# ML estimates for possibly hypothetical materials (not simulated directly)

When tetragonal ZnIr4Nb5 (#123) is calculated with ML-DFT-r2SCAN, the spin polarisation at Fermi level is 2 %.

When amorphous W77B19Ga4 is calculated with ML-DFT-r2SCAN (remark: a learned potential made the glass), the mean bond length is 2.744 Å.

We ran ML-DFT-r2SCAN on tetragonal IrZrPd (#129) and found that its permittivity at 633 nm (ε2) is 21.9.

We ran ML-DFT-r2SCAN on orthorhombic Bi10Sc5Na2Se16S2 (#31) and found that its resistivity times mean free path is 48.7 ×10⁻¹⁶ Ω m².

We ran ML-DFT-r2SCAN on monoclinic Sr2CuB2O6 (#12) (at a temperature of 300 K) and found that its median lifetime (heat carriers) is 4.2 ps.

When hexagonal W2YBa3O9 (#194) is calculated with ML-r2SCAN shifted to the HSE06 gap, the refractive index at 589 nm (across c) is 2.09.

When Pb3Mg2Cu7 (R-3m) is calculated with ML-DFT-r2SCAN, the plasmonic quality −ε1/ε2 at 633 nm is 0.52.

We ran ML-DFT-r2SCAN on tetragonal PtFeThAs2 (#119) and found that its largest spin moment within a sphere is 2.65 μB.

We ran ML-rev-vdW-DF2 on B3Ti2N4 (P-3m1) and found that its volume is 8.29 Å³ per atom.

When ScGa on InP(001) is calculated with ML-r2SCAN with HSE06 band edges (remark: this method failed a lab check), the hole barrier is 1.19 eV.

We ran ML-r2SCAN and r2SCAN+rVV10 on monoclinic PtP2S6 (#5) and found that its reflectance below the gap is 0.240.

When Ag2BeSnS4 (I-4) is calculated with ML-r2SCAN+rVV10, the cohesive energy is 3.79 eV/atom.

When Zn3TeSe2O4 (P1) is calculated with ML-r2SCAN+rVV10, the net moment is 0.000 μB per atom.

We ran ML-DFT-r2SCAN on hexagonal Pb3Zr5Te (#193) and found that its resistivity times mean free path is 36.6 ×10⁻¹⁶ Ω m².

When rhombohedral MoSnO3 (#160) is calculated with ML-DFT-r2SCAN, the minimum lattice thermal conductivity is 0.84 W/(m K).

We ran ML-r2SCAN + spin-orbit coupling on KMnO4 (Cmcm) and found that its r2SCAN gap with the coupling is 2.01 eV.

We ran ML-DFT-r2SCAN on orthorhombic GaZn2Fe2 (#65) and found that its width of hyperbolic range is 0.000 eV.

When rhombohedral Cu2NaGe2O7 (#146) is calculated with ML-DFT-HSE06, the refractive index is 2.03.

We ran ML-r2SCAN+rVV10 and r2SCAN on tetragonal InGaCaS4 (#125) and found that its hole Frohlich coupling is 2.01.

When K3Ca2PaO6 (P1) is calculated with ML-DFT-r2SCAN, the distance to the next conduction band is 0.26 eV.

We ran ML-r2SCAN+rVV10 on C20H8F12N2O8Rh2 (P-1) and found that its predicted least direct gap slope with log volume is 0.10 eV.

When rhombohedral Pd4MoCu6Co2Al3 (#166) is calculated with ML-DFT-r2SCAN, the reflectance (633 nm) is 63.1 %.

When CsNaCdTe2 (I-4m2) is calculated with ML-r2SCAN+rVV10 shifted to the HSE06 gap, the refractive index at 589 nm (along c) is 2.63.

When orthorhombic Be2Sn2Au (#55) is calculated with ML-r2SCAN+rVV10, the rms Fermi velocity is 9.4 ×10⁵ m/s.